Properties predicted by machine learning for real and hypothetical materials

When K₂ZnTe₂ (space group #72) is calculated with ML-r2SCAN+rVV10, the vibrational free energy (100 K) is 10.1 meV/atom. When Ca₂As₂O₂Se₃ (space group #4) is calculated with ML-r²SCAN, the vibrational free energy (100 K) is 33.9 meV/atom. When Ni₄HfGeO₈ (space group #36) is calculated with ML-r2SCAN+U, the vibrational free energy (100 K) is 66.1 meV/atom. When TiPtRhGa (space group F-43m) is calculated with ML-r²SCAN, the vibrational free energy (100 K) is 22.8 meV/atom. We ran ML-r²SCAN on CaHf₄MoN₈ (space group #121) and found that its vibrational free energy (100 K) is 66.7 meV/atom. When LiLa₂VS₆ (space group #2) is calculated with ML-r²SCAN, the vibrational free energy (100 K) is 35.5 meV/atom. When Ca₃CdO₄ (space group #47) is calculated with ML-r²SCAN, the vibrational free energy (100 K) is 50.5 meV/atom. We ran ML-r2SCAN+rVV10 on NiGeSe3 (space group C2/m) and found that its vibrational free energy (100 K) is 26.5 meV/atom. We ran ML-r2SCAN+rVV10 on Li3TaTe2Se2 (space group Cmm2) and found that its vibrational free energy (100 K) is 26.5 meV/atom. When KNaGeSe₃ (space group #33) is calculated with ML-r²SCAN, the vibrational free energy (100 K) is 17.4 meV/atom. When BeHfN₂ (space group #141) is calculated with ML-r²SCAN, the vibrational free energy (100 K) is 79.9 meV/atom. We ran ML-r²SCAN on PrFe₄BiSb₂O₁₂ (space group #143) and found that its vibrational free energy (100 K) is 56.2 meV/atom. We ran ML-r2SCAN+rVV10 on Ba₃S₄Br₂ (space group #15) and found that its vibrational free energy (100 K) is 18.4 meV/atom. When Ca₂SnGeAs₄ (space group #82) is calculated with ML-r2SCAN+rVV10, the vibrational free energy (100 K) is 22.3 meV/atom. We ran ML-r2SCAN+rVV10 on Mg2CdZn2S5 (space group Imm2) and found that its vibrational free energy (100 K) is 37.3 meV/atom. When Rb₃Bi (space group #225) is calculated with ML-r2SCAN+rVV10, the vibrational free energy (100 K) is -4.0 meV/atom.